Properties predicted by machine learning for possibly hypothetical materials.

ML-DFT-r2SCAN run on Ir3Sc (space group Pm-3m, No. 221), neutral Ir vacancy (V_Ir), iridium-rich environment finished: formation energy = 1.8 eV
ML-DFT-r2SCAN run on Fe3Mn13 (space group P-1, No. 2), neutral Mn vacancy (V_Mn), manganese-rich environment finished: formation energy = 1.3 eV